Approximate values from a learned model for possibly hypothetical materials (not calculations)

When Ba₅V₃O₁₂F (P6₃/m) is calculated with ML-r2SCAN+U, the mean electron effective mass is 15 m_e. When Ba₈Y₄CuW₃O₂₄ (I4/mmm) is calculated with ML-r2SCAN meta-GGA, the mean electron effective mass is 2.1 m_e. When KSrSnTaO6 (F-43m) is calculated with ML-r2SCAN meta-GGA, the mean electron effective mass is 1.0 m_e. We ran ML-r2SCAN meta-GGA on RbNdP₄O₁₂ (C2/c) and found that its mean electron effective mass is 0.5 m_e. We ran ML-r2SCAN meta-GGA on Rb2Al2O(BO3)2 (P21/c) and found that its mean electron effective mass is 0.5 m_e. We ran ML-r2SCAN+rVV10 on RbNaSe₅ (Cm) and found that its mean electron effective mass is 0.4 m_e. We ran ML-r2SCAN+rVV10, without spin-orbit coupling, over all directions on Sr₄As₂Se (I4/mmm) and found that its mean electron effective mass is 0.3 m_e. We ran ML-r2SCAN+rVV10 on Ga(NH₃)₂Cl₃ (P1̄) and found that its mean electron effective mass is 0.5 m_e. When InGeWO₆ (P4₂nm) is calculated with ML-r2SCAN+U, the mean electron effective mass is 2.5 m_e. When K₂CaTa₂O₇ (C2/m) is calculated with ML-r2SCAN+rVV10, the mean electron effective mass is 0.5 m_e. We ran ML-r2SCAN meta-GGA on Ba₂Np₄Tl₂CuO₁₇ (Pna2₁) and found that its mean electron effective mass is 8 m_e. When Al₄Cd₃Cu₃GeSe₁₀ (P1̄) is calculated with ML-r2SCAN, without spin-orbit coupling, over all directions, the mean electron effective mass is 0.26 m_e. When SnAu₂HfO₄ (P2/m) is calculated with ML-r2SCAN+U, the mean electron effective mass is 0.4 m_e. When HoLiS₂ (I4₁md) is calculated with ML-r2SCAN meta-GGA, the mean electron effective mass is 0.4 m_e. When VPtRhAuCl10 (Cc) is calculated with ML-r2SCAN meta-GGA, the mean electron effective mass is 6 m_e. When Mg₂IrTa₂O₈ (C2/c) is calculated with ML-r2SCAN+U, the mean electron effective mass is 6 m_e. When CuHoP₂S₆ (P1) is calculated with ML-r2SCAN meta-GGA, the mean electron effective mass is 1.2 m_e. We ran ML-r2SCAN meta-GGA on Al(SeO₄)Br (P1̄) and found that its mean electron effective mass is 0.9 m_e. We ran ML-r2SCAN+U on Sr2CoGe2O7 (C2/c) and found that its mean electron effective mass is 0.4 m_e. When CuCoAlO6 (P31c) is calculated with ML-r2SCAN+U, the mean electron effective mass is 6 m_e. When KNaCdSiS₄ (I4̄) is calculated with ML-r2SCAN+rVV10, the mean electron effective mass is 0.3 m_e. When Cs₄FeRuO₆ (C2) is calculated with ML-r2SCAN+U, the mean electron effective mass is 12 m_e. We ran ML-r2SCAN meta-GGA on AgAl₅Te₈ (F4̄3m) and found that its mean electron effective mass is 0.25 m_e. When Mg₂MnRuN₄ (P2₁/m) is calculated with ML-r2SCAN meta-GGA, the mean electron effective mass is 1.3 m_e.